Calculated results with some random noise added

According to approximate HSE06 hybrid DFT, the N-vacancy pair (NO–VO) in red copper oxide (space group Pn-3m) (remark: at or just beyond a band edge in HSE06) has a (0/+1) donor level above the valence band of -0.14 eV.
At the approximate HSE06 hybrid DFT level, the vacancy-H pair (Vac_Be–H_i) in wurtzite beryllium monoxide shows a (-1/0) acceptor level above the valence band of 0.68 eV.
According to approximate HSE06 hybrid DFT, As on B's site next to Si on B's site in cubic BAs (space group F-43m) has a (-1/0) acceptor level above the valence band of 2.13 eV.
At the approximate HSE06 hybrid DFT level, the P-vacancy pair (PGe–VGe) in alpha-quartz germanium(IV) oxide (remark: the host may rearrange around P_Ge–v_Ge(+1); the host may rearrange around P_Ge–v_Ge(0); P_Ge–v_Ge can rearrange into a lower defect) shows a (0/+1) donor level above the valence band of 2.88 eV.
At the approximate HSE06 hybrid DFT level, the Cl-vacancy pair (ClO–VAl) in corundum (aluminum(III) oxide) (remark: Cl_O–v_Al can rearrange into a lower defect) shows a (-2/-1) double acceptor level above the valence band of 2.56 eV.
According to approximate HSE06 hybrid DFT, S on Si's site next to Te on Si's site in diamond cubic Si (space group Fd-3m) has a (+1/+2) double donor level above the valence band of 0.8 eV.
According to approximate HSE06 hybrid DFT, the Ca-Ga pair (Ca_Ga–Ga_i) in β-gallium sesquioxide (space group C2/m) has a (0/+2) transition level above the valence band of 4.16 eV.
At the approximate HSE06 hybrid DFT level, S on N's site next to Zr on Al's site in wurtzite AlN (space group P63mc) shows a (-1/0) acceptor level above the valence band of 5.21 eV.
According to approximate HSE06 hybrid DFT, the S-Zr pair (SO–ZrSi) in quartz (silicon(IV) oxide) (space group P3_221) (remark: some electrons of S_O–Zr_Si(-2) may be the host's own) has a (-2/-1) double acceptor level above the valence band of 7.35 eV.
According to approximate HSE06 hybrid DFT, the Al-N pair (AlSi–NO) in zircon-type hafnium(IV) silicate has a (-2/-1) double acceptor level above the valence band of 2.92 eV.
According to approximate HSE06 hybrid DFT, the Cl-vacancy pair (ClSe–VSe) in zinc-blende ZnSe (space group F-43m) (remark: the host may rearrange around Cl_Se–v_Se(+1)) has a (+1/+3) transition level above the valence band of 0.67 eV.
At the approximate HSE06 hybrid DFT level, a Cl dopant on a C site (ClC) in 4H-carborundum (space group P6_3mc) shows a (-1/0) acceptor level above the valence band of 2.91 eV.
At the approximate HSE06 hybrid DFT level, interstitial O (O_i) in β-trisilicon tetranitride (remark: the host may rearrange around O_i(-2)) shows a (-2/0) transition level above the valence band of 3.37 eV.
At the approximate HSE06 hybrid DFT level, the As-P pair (AsC–PC) in diamond (carbon) (remark: As_C–P_C(-1) has rearranged away from the named sites; the host may rearrange around As_C–P_C(-1); As_C–P_C(-2) has rearranged away from the named sites; the host may rearrange around As_C–P_C(-2)) shows a (-2/-1) double acceptor level above the valence band of 4.91 eV.
According to approximate HSE06 hybrid DFT, the Al-H pair (Al_Zr–H_i) in monoclinic zirconium(IV) oxide (space group P2_1/c) (remark: the host may rearrange around Al_Zr–H_i(+2)) has a (+1/+2) double donor level above the valence band of 0.43 eV.
At the approximate HSE06 hybrid DFT level, a native N interstitial (N_i) in hexagonal gallium mononitride shows a (0/+1) donor level above the valence band of 2.14 eV.
At the approximate HSE06 hybrid DFT level, the P-Ta pair (PS–TaMo) in 2H-moly disulfide shows a (-1/0) acceptor level above the valence band of 0.18 eV.
According to approximate HSE06 hybrid DFT, a vacancy of Si next to interstitial O in zinc-blende SiGe (space group F-43m) (an ordered alloy) (remark: v_Si–O_i(0) can rearrange into a lower defect; v_Si–O_i(-1) can rearrange into a lower defect) has a (-1/0) acceptor level above the valence band of 0.67 eV.
At the approximate HSE06 hybrid DFT level, the O-O pair (O_i–O_i) in ordered Hf0.5Zr0.5O2 (space group Pc) (atomically ordered alloy) shows a (0/+2) transition level above the valence band of 1.09 eV.
According to approximate HSE06 hybrid DFT, the N-N pair (NO–NO) in indium gallium zinc oxide (space group P2/m) (atomically ordered alloy) has a (-2/-1) double acceptor level above the valence band of 2.34 eV.
At the approximate HSE06 hybrid DFT level, the Mg-Si pair (MgSc–SiSc) in bixbyite scandium sesquioxide shows a (0/+1) donor level above the valence band of 1.12 eV.
According to approximate HSE06 hybrid DFT, the Na-P pair (NaCd–PTe) in zinc-blende cadmium(II) telluride has a (-2/-1) double acceptor level above the valence band of 1.04 eV.
At the approximate HSE06 hybrid DFT level, the Be-Cu pair (BeGa–CuGa) in cubic gallium monoarsenide shows a (-2/-1) double acceptor level above the valence band of 0.18 eV.
At the approximate HSE06 hybrid DFT level, the Al-Al pair (AlSn–AlSn) in rutile tin(IV) oxide shows a (0/+1) donor level above the valence band of 0.42 eV.
At the approximate HSE06 hybrid DFT level, the Hf-Y pair (HfLa–YLa) in hexagonal lanthanum sesquioxide (space group P-3m1) shows a (-1/0) acceptor level above the valence band of 4.86 eV.
At the approximate HSE06 hybrid DFT level, Si on Hf's site next to a vacancy of O in HfO2 (space group Pca21) shows a (-1/0) acceptor level above the valence band of 4.63 eV.
According to approximate HSE06 hybrid DFT, the N-N pair (NSe–NSe) in 2H-tungsten(IV) selenide (remark: N_Se–N_Se(-1) has its parts in two layers; N_Se–N_Se(-2) has its parts in two layers) has a (-2/-1) double acceptor level above the valence band of 0.61 eV.
According to approximate HSE06 hybrid DFT, the S-vacancy pair (SAs–VIn) in CuAu-I ordered In0.5Ga0.5As (space group P-4m2) (atomically ordered alloy) has a (-1/0) acceptor level above the valence band of -0.68 eV.
According to approximate HSE06 hybrid DFT, the Ga-S pair (GaGe–SGe) in diamond-cubic germanium has a (-1/0) acceptor level above the valence band of 0.55 eV.
According to approximate HSE06 hybrid DFT, the C-Sn pair (CO–SnIn) in bixbyite diindium trioxide (space group Ia-3) (remark: C_O–Sn_In(+5) may not be converged) has a (+2/+5) transition level above the valence band of 1.75 eV.
According to approximate HSE06 hybrid DFT, the O-Si pair (OAs–SiAl) in zinc-blende aluminium arsenide (space group F-43m) has a (+1/+2) double donor level above the valence band of 0.15 eV.